Machine-learning estimates, not calculations

crystal & symmetry & case & theory & result \\
\hline
cubic Sc2O3 & - & tantalum in place of one scandium atom beside oxygen replacing a scandium atom & ML-predicted HSE06 & binding energy associated with O_Sc(+1) + Ta_Sc(+2) → O_Sc–Ta_Sc(+3) 0.19 eV \\
hexagonal BN & - & Mn_i interstitial beside substitutional Mg on the B sublattice & ML-estimated HSE06 & binding energy (positive if they attract) (Mg_B(-1) + Mn_i(+2) → Mg_B–Mn_i(+1)) 3.61 eV \\
zinc-blende AlAs & - & N-on-As substitution and Sr at a site normally held by Al on neighbouring sites & ML-HSE06 & pair binding energy (N_As(0) + Sr_Al(+1) → N_As–Sr_Al(+1)) 0.93 eV \\
α-Al2O3 & - & Ca on Al's site next to Cd on Al's site & ML-estimated HSE06 & binding energy with the Fermi level at the conduction band's bottom -0.43 eV \\
polar orthorhombic HfO2 & - & Sr_Hf-Li_i pair & surrogate HSE06 & binding energy when E_F lies at the host's own trapped hole's level -0.06 eV \\
wurtzite GaN & - & Fe on the Ga site paired with substitutional La on the Ga sublattice & surrogate HSE06 & complex binding energy with E_F at mid-gap 0.13 eV \\
monoclinic ZrO2 & P21/c & single As atom replacing Zr adjacent to interstitial H & ML-predicted HSE06 & binding energy (positive if they attract) (As_Zr(-1) + H_i(+1) → As_Zr–H_i(0)) 0.8 eV \\
zircon-type HfSiO4 & - & Ba substituting for Si paired with Mo on the Hf sublattice at nearest-neighbour distance & ML-estimated HSE06 & binding energy evaluated at the conduction band's bottom -1.38 eV \\
zinc-blende CdTe & - & Br on Te's site next to interstitial Ni & ML-estimated HSE06 & binding energy with the Fermi level at the valence band's top -0.76 eV \\
diamond cubic Si & Fd-3m & vacancy of Si next to interstitial vanadium (V, which isn't a vacancy) & ML-hybrid DFT (HSE06) & association energy (> 0 is attractive) for v_Si^{-} + vanadium_i^{+} → (v_Si–vanadium_i)^{0} 2.79 eV \\
β-Ga2O3 & - & substitutional Al on the Ga site adjacent to the Mn-on-Ga substitution & ML-predicted HSE06 & binding energy for E_F pinned at the host's own trapped hole's level -0.02 eV \\
4H-SiC & - & Ba on Si's site next to interstitial O & surrogate HSE06 & equilibrium binding energy at the conduction band's bottom -0.35 eV \\
cubic BAs & F-43m & In on B's site next to a vacancy of B & estimated HSE06 & binding energy of the 0 complex 0.79 eV \\
zinc-blende GaSb & - & N_Sb substitution next to a lithium interstitial & ML-estimated HSE06 & complex binding energy with E_F at mid-gap -0.03 eV \\
zircon, ZrSiO4 & - & Y occupying one Si site and Al on the Si sublattice on neighbouring sites & ML-estimated HSE06 & charge-conserving binding energy for Al_Si(0) + Y_Si(+1) → Al_Si–Y_Si(+1) 0.59 eV \\
HfZrO4 & Pc & N_O-K_i complex, an ordered alloy & ML-estimated HSE06 & neutral binding energy 3.85 eV \\
alpha-quartz GeO2 & - & Si_Ge-Cu_i complex & ML-predicted HSE06 & binding energy (positive if they attract) (Si_Ge(0) + Cu_i(-1) → Si_Ge–Cu_i(-1)) 0.36 eV \\
α-SnO & P4/nmm & complex of lanthanum at a tin site and an oxygen vacancy & estimated HSE06 & complex binding energy, La_Sn(+1) + v_O(0) → La_Sn–v_O(+1) 0.48 eV \\
beta-Si3N4 & P63/m & substitutional Li on the Si sublattice next to a missing Si atom & ML-estimated HSE06 & binding energy for E_F pinned at mid-gap -0.94 eV \\
α-quartz SiO2 & P3221 & pair made of vanadium in an interstitial position and vanadium in an interstitial position & ML-estimated HSE06 & binding energy (positive if they attract) (between neutral defects) 1.7 eV \\
tetragonal SrTiO3 & - & substitutional Be on the Sr sublattice next to a V_Sr vacancy & ML-estimated HSE06 & binding energy evaluated at mid-gap 0.08 eV \\
2H-WS2 & - & nearest-neighbor pair of a S interstitial and La substituting for W & ML-estimated HSE06 & fixed-charge binding energy (q = -1) 0.49 eV \\
CuAu-I ordered InGaAs2 & P-4m2 & Ba at a site normally held by Ga paired with an interstitial H atom at nearest-neighbour distance, an ordered alloy & ML-HSE06 & binding energy with the Fermi level at mid-gap 0.73 eV \\
zinc-blende InP & F-43m & B_In-Ga_P complex & estimated HSE06 & binding energy (positive if they attract) (B_In(0) + Ga_P(-1) → B_In–Ga_P(-1)) 0.53 eV \\
alpha-Ge & - & nearest-neighbour configuration of the N_Ge substitutional defect and the Fe_i defect & ML-HSE06 & binding energy (positive if they attract) (N_Ge(-1) + Fe_i(+1) → N_Ge–Fe_i(0)) 1.4 eV \\
wurtzite zinc monoxide & - & indium atom occupying a zinc lattice site complexed with the vanadium interstitial & ML-predicted HSE06 & binding energy (positive means attraction) for Fermi energy at the valence band edge -1.52 eV \\
zinc-blende GaAs & - & Nb substituting for Ga as a nearest neighbour of Be occupying one Ga site & surrogate HSE06 & pair binding energy at total charge -1 0.05 eV \\
Si2N2O & Cmc21 & F atom occupying a N site next to Sn at a Si site & ML-estimated HSE06 & binding energy (positive if they attract) (F_N(0) + Sn_Si(0) → F_N–Sn_Si(0)) 1.93 eV \\
cuprite (Cu2O) & - & C replacing an O atom paired with Ca replacing a Cu atom & surrogate HSE06 & energy lowering upon pairing, C_O(0) + Ca_Cu(+1) → C_O–Ca_Cu(+1) 0.25 eV \\
InGaZnO4 & P2/m & In vacancy beside Re in place of one Ga atom, an ordered alloy & ML-HSE06 & neutral complex dissociation energy 5.88 eV \\
C-type Y2O3 & - & Hf_Y substitution next to Ti substituting for Y & ML-HSE06 & reaction energy gain for Hf_Y(+1) + Ti_Y(-1) → Hf_Y–Ti_Y(0) 0.43 eV \\
rhombohedral LaAlO3 & R-3c & substitutional Sb on the Al sublattice paired with substitutional Si on the La sublattice & ML-predicted HSE06 & binding energy (positive if they attract) (between neutral defects) 1.04 eV \\